Estimated by a model fitted to DFT

ML-r2SCAN gives the S_O-V_O pair with charge +2 in SnO (P4/nmm) (tetragonal) an activation energy for migration of 1.53 eV.
ML-predicted r2SCAN predicts that Cr_int in charge state +2 in MgO (Fm-3m) (rock-salt) has a migration barrier of 0.68 eV.
estimated HSE06 predicts that diffusing Nb interstitials, q = +1 in GaP (zinc-blende) has a hopping barrier for long-range diffusion of 1.51 eV.
ML-DFT-HSE06 predicts that vanadium interstitial migration in diamond-cubic elemental silicon (Fd-3m, #227) (triply positive) has a migration barrier of 1.36 eV.
estimated r2SCAN gives substitutional Y on the Si sublattice diffusing with a Si vacancy in NiSi2 (Fm-3m) (fluorite-type) an activation energy for migration of 2.13 eV.
ML-estimated r2SCAN gives In_i [+3] in ZrSiO4 (I41/amd) (zircon-type) a migration barrier of 0.39 eV.
estimated r2SCAN gives Fe_Si + V_Si complex with charge +1 in SiC (P63mc) (4H) a rate-limiting migration barrier of 4.84 eV.
ML-predicted HSE06 gives interstitial Co atoms with charge +1 in CdTe (F-43m) (zinc-blende) a migration barrier of 0.44 eV.
surrogate r2SCAN gives mobile interstitial Si in the 0 charge state in wurtzite ZnO a kinetic barrier to long-range diffusion of 0.94 eV.
ML-estimated r2SCAN gives the -3 state of substitutional W on the Sn sublattice diffusing with a Sn vacancy in rutile SnO2 a migration barrier of 3.7 eV.
surrogate r2SCAN predicts that substitutional Hf on the Zn sublattice diffusing with a Zn vacancy [0] in ZnSe (zinc-blende) has a migration enthalpy of 1.58 eV.
ML-estimated r2SCAN gives the P_Y–V_Y complex in charge state -1 in Y2O3 (Ia-3) (bixbyite) a kinetic barrier to long-range diffusion of 2.91 eV.
ML-estimated r2SCAN predicts that Cr(i) [+1] in wurtzite AlN has a migration barrier of 2.13 eV.
ML-predicted HSE06 predicts that interstitial Fe atoms, q = 0 in C (Fd-3m) (diamond-cubic) has an energy barrier for diffusion (excluding formation) of 1.39 eV.
ML-predicted r2SCAN predicts that the interstitial Zr atom [+4] in Cu2O (cuprite) has a rate-limiting migration barrier of 0.99 eV.
ML-estimated r2SCAN gives the -4 state of vacancy-mediated Cd_Al (V_Al partner) in θ-Al2O3 a migration barrier of 2.39 eV.